Estimates for ideal, clean interfaces

Task: estimate the ML-estimated r2SCAN+rVV10 result for IrSi(011)/PbS(111) (remark: this method failed a lab check: work of separation).
Answer: work of separation 0.76 J/m2

Q: What does ML-estimated r2SCAN+rVV10 give for Fm-3m InTe(100) on I4/mmm TaNi2(001)?
A: The work of separation is 2.34 J/m2.

Task: estimate the ML-estimated r2SCAN+rVV10 result for Ba3SnO(110)/Cu2CdGeTe4(110) (remark: this method failed a lab check: work of separation).
Answer: work of separation 1.36 J/m2

Task: estimate the ML-estimated r2SCAN+rVV10 result for Ir2Si(100)/W2C(010).
Answer: work of separation 5.56 J/m2

Q: What does ML-estimated r2SCAN+rVV10 give for Li(110)/Ni3Ge(100)?
A: The work of separation is 2.54 J/m2.

Q: What does ML-estimated r2SCAN+rVV10 give for Pm-3m SrHg(110) on Fm-3m NiO(100) (remark: this method failed a lab check: work of separation)?
A: The work of separation is 0.85 J/m2.

Task: estimate the ML-estimated r2SCAN+rVV10 result for P42/mnm MgF2(100) on P212121 Ag2GeO3(011).
Answer: work of separation 0.85 J/m2

Task: estimate the ML-estimated r2SCAN+rVV10 result for NiAs(10-10)/ZrSi2(001).
Answer: work of separation 1.83 J/m2

Task: estimate the ML-estimated r2SCAN+rVV10 result for Pmmn RuB2(100) on I41/amd YSi2(103).
Answer: work of separation 2.61 J/m2

Task: estimate the ML-estimated r2SCAN+rVV10 result for ZrO2(−111) (baddeleyite structure) with a La(001) overlayer (remark: this method failed a lab check: a work of adhesion's change between two substrates).
Answer: work of separation 1.49 J/m2

Task: estimate the ML-estimated r2SCAN+rVV10 result for LaCd(110)/bixbyite-type Pr2O3(100) (remark: this method failed a lab check: work of separation).
Answer: work of separation 1.52 J/m2

Q: What does ML-estimated r2SCAN+rVV10 give for Fm-3m TiN(100) on Pm-3m YAg(110)?
A: The work of separation is 1.85 J/m2.

Q: What does ML-estimated r2SCAN+rVV10 give for YGe(001)/FePt(101)?
A: The work of separation is 2.58 J/m2.

Q: What does ML-estimated r2SCAN+rVV10 give for PdGa(111)/Zn(0001)?
A: The work of separation is 2.39 J/m2.

Q: What does ML-estimated r2SCAN+rVV10 give for PbWO4(001) (scheelite structure) with an Al(111) overlayer (remark: this method failed a lab check: a work of adhesion's change between two substrates)?
A: The work of separation is 0.95 J/m2.

Task: estimate the ML-estimated r2SCAN+rVV10 result for Ir(111)/FeSn(10-10).
Answer: work of separation 3.62 J/m2